These calculated values have been blurred a little, so none is exact

formula  symmetry  system  theory  remark  result
silicon  -  extra Si atom between lattice sites and Sb substituting for Si on neighbouring sites  approximate HSE06  Sb_Si–Si_i(+1) is lower with its parts further apart  location of ε(+1/0) above the valence band edge 0.54 eV
bulk hexagonal BN  -  beryllium in place of one boron atom beside aluminum substituting for boron  approximate HSE06  -  ε(+1/0) − E_V -0.17 eV
zinc-blende ZnS  -  vacant Zn site  approximate HSE06  -  ε(0/-2) − E_V 0.76 eV
wurtzite GaN  P63mc  complex of B at a Ga site and a F_i interstitial  approximate HSE06  B_Ga–F_i(+1) can rearrange into a lower defect; B_Ga–F_i can rearrange into a lower defect; the host may rearrange around B_Ga–F_i(+1)  thermodynamic +1/0 level above the valence band 0.56 eV
Hf0.5Zr0.5O2 in hafnia's polar orthorhombic form, with Hf and Zr in alternate (001) planes  -  O atom at an interstitial site beside Si substituting for Hf  approximate HSE06  -  transition level for +2/0 relative to the VBM 1.6 eV
4H-SiC  -  P_C-V_C pair  approximate HSE06  -  +3/+2 thermodynamic level (from VBM) 1.34 eV
rutile GeO2  -  O vacancy beside a vacancy on the Ge site  approximate HSE06  v_Ge–v_O(-4) may not be converged; v_Ge–v_O can rearrange into a lower defect; at or just beyond a band edge in HSE06  -2/-4 level, VBM-referenced 4.04 eV
α-quartz SiO2  -  Sn_Si substitution  approximate HSE06  -  ε(0/-1) − E_V 6.08 eV